Predictions of a model fitted to DFT for known or invented materials (not first-principles results).

ML-r2SCAN+rVV10 predicts that Nb(110) on TaC(110) (rock salt structure) (remark: this method failed a lab check) has an ideal work of separation (W_sep) of 5.13 J/m².